A fitted model's guesses for possibly hypothetical materials

triclinic Ho$_2$Er$_2$Sb$_{10}$MoO$_{34}$ (#2) was studied in ML-DFT (r2SCAN), where its conduction-band effective mass equals 0.88 m₀.
Within ML-DFT (r2SCAN), rhombohedral ZrH$_2$Se (#160) is found to have a conduction-band effective mass of 0.45 m₀.